# Estimates from a network trained on simulations for possibly hypothetical materials (not calculations)

Compound & Space group & Method & Remark & Predicted energy gap [eV] \\
\hline
C28H28O2P2 & P-1 & ML-HSE06 & - & 4.09 \\
Cs3Re2SF10 & No. 139 & ML-HSE06 & - & 1.74 \\
AuScSnSe3 & Pnma & ML-GW (G0W0@r2SCAN) & - & 0.97 \\
NaHf3Se3 & No. 121 & ML-GW (G0W0@HSE06) & - & 0.09 \\
LiLaSiO4 (lithium lanthanum orthosilicate) & No. 14 & ML-HSE06 & - & 6.54 \\
Y6LiTe4 & No. 63 & ML-HSE06 & - & 0.00 \\
Sm2HfAsPPtO12 & P-31c & ML-HSE06 & 4f levels left out & 4.27 \\
YTiNbO6 & No. 33 & ML-GW (G0W0@r2SCAN) & - & 5.00 \\
Sr2OsO3N & Pm & ML-HSE06 & - & 1.31 \\
MgSbF5 & No. 15 & ML-HSE06 & - & 5.95 \\
C3H6NO5PZn & P21/c & ML-HSE06 & - & 6.56 \\
TlPb2Nb3O10 & No. 123 & ML-HSE06 & - & 2.40 \\